Compound  Symmetry  Theory  Remark  Result
rhombohedral La6CoIr2Pd  R3  ML-r²SCAN  -  optical absorption per unit volume of a small spherical particle in water between 700 and 1350 nm 5.80 μm²/μm³
film of LaPd5 on InAs (100)  -  ML-r²SCAN with HSE06 band edges  this method failed a lab check  p-type Schottky barrier 0.68 eV
triclinic MgZn2Sn3HgSe10  P-1  ML-r²SCAN+rVV10  -  spacing of the two lowest CBs 0.60 eV
rhombohedral Zr2Ir3Ni  R-3m  ML-r²SCAN  -  ε_2 at 1.25 eV excluding the intraband (Drude) term 44.4